Estimates, from a fitted model

In F2, ML-estimated elastic constant C33 is 10.4 GPa.